The following values are all machine-learning estimates of the named functional's results, rather than calculations or measurements. Some random noise has been added.

Density functional theory with ML-predicted r2SCAN+rVV10 puts the relaxed work of separation (cost per unit area of detaching the film, with the impurity on the more favourable face) for Au(001) bonded to CaWO4(001) (scheelite structure) with S impurities at 3.7e14 cm⁻² in between (remark: this method failed a lab check: a work of adhesion's change between two substrates) at 0.3 J/m².
For the Os(0001)/ZrO2-ended BaZrO3(001) (cubic perovskite structure) interface with C at a coverage of 2/3 ML (remark: not checked against measurements), the relaxed separation energy per unit area expected from ML-predicted r2SCAN is 1.39 J/m².
Turning to the Ag(111)/ζ-Fe2N-type W2C(101) junction incorporating N at a dose of 4.7e14 cm^-2 (remark: not checked against measurements), the ML-predicted r2SCAN relaxed interfacial work of separation amounts to 1.3 J/m².
If ML-predicted r2SCAN+rVV10 is used for Rh(001) on X1 oxyorthosilicate-type La2SiO5(-101) with 1.3e15 atoms/cm² of S where the two meet (remark: this method failed a lab check: a work of adhesion's change between two substrates), the resulting relaxed separation energy per unit area is about 0.5 J/m².
The relaxed interfacial work of separation obtained with ML-predicted r2SCAN+rVV10 for CuPd(110) on delafossite-type PtCoO2(01-12) with H impurities at 5.8e14 cm⁻² between them (remark: this method has passed no lab check, and failed one on pairs that react) is 1.8 J/m².
Our ML-predicted r2SCAN estimate of the relaxed work of separation (impurity left on the energetically preferred surface) for Pt(001) bonded to corundum-type In2O3(0001) with 12.1 S atoms per square nanometre in between (remark: not checked against measurements) is 0.1 J/m².
In the case of the Ir(001)/RuO2(110) (rutile structure) boundary decorated with C at 7.7 atoms per nm² (remark: this method has passed no lab check, and failed one on pairs that react), the relaxed work of separation from ML-predicted r2SCAN+rVV10 is about 2.0 J/m2.
For the relaxed work of separation (impurity left on the energetically preferred surface) for the Cu(111)/B-ended NbB2(0001) (aluminium diboride structure) boundary decorated with 0.38 ML of C (remark: not checked against measurements), the ML-predicted r2SCAN value is 1.4 J/m².
Method: ML-predicted r2SCAN+rVV10; property: work of adhesion (energy per area to part the interface into relaxed surfaces, leaving the impurity where the energy is lower); structure: IrO2(100) (rutile structure) covered first with 9.9e14 F atoms per square centimetre and then with TiAl(101) (remark: this method has passed no lab check, and failed one on pairs that react); value: 3.69 J/m2.
In this work, the relaxed work of separation (impurity left on the energetically preferred surface) for the Ir(111)/scheelite-type CaWO4(001) boundary decorated with H at 0.38 monolayer coverage (remark: not checked against measurements) at the ML-predicted r2SCAN level is 0.1 J/m2.
For PtCoO2(01-12) (delafossite structure) coated with Rh(001), with 9.3e14 N atoms per square centimetre at the boundary (remark: not checked against measurements), the ML-predicted r2SCAN work of separation (relaxed separated slabs minus the joined interface, per unit area, with the impurity on its preferred side) is 1.7 J/m2.
For the relaxed adhesion energy (work per area to split the interface, minimized over which surface keeps the impurity) for rutile-type ZnF2(110) covered first with 13.6 atoms of H per square nanometre and then with Au(001) (remark: this method failed a lab check: a work of adhesion's change between two substrates), the ML-predicted r2SCAN+rVV10 value is 0.47 J/m².
In ML-predicted r2SCAN+rVV10, the relaxed work of separation (impurity left on the energetically preferred surface) associated with CaWO4(001) (scheelite structure) coated with Au(001), with an amount of O equivalent to 1.08 ML at the boundary (remark: this method failed a lab check: a work of adhesion's change between two substrates) is about 0.3 J/m2.
We report the ML-predicted r2SCAN+rVV10 relaxed work of separation (cost per unit area of detaching the film, with the impurity on the more favourable face) for the interface between Sb(0001) and C-ended ζ-Fe2N-type W2C(110) containing F at 5.0 atoms per nm² (remark: this method has passed no lab check, and failed one on pairs that react) as 0.4 J/m².
ML-predicted r2SCAN+rVV10 relaxed work of adhesion for the Cu(111)-on-rutile-type RuO2(110) interface carrying 11.5 atoms of Cl per square nanometre (remark: this method has passed no lab check, and failed one on pairs that react): 0.56 J/m2.
The ML-predicted r2SCAN data give the relaxed film-substrate work of separation for an overlayer of Cd(0001) on RhSi(001) (FeSi structure) with 9.2 atoms of F per square nanometre at the buried interface (remark: not checked against measurements) as 0.47 J/m2.
